Surrogate-model predictions

Nb₃Si(100) [P4₂/n]/Ni₃Sn₄(100) [C2/m] interface / surrogate r2SCAN+rVV10 / interface separation energy: 3.6 J m⁻²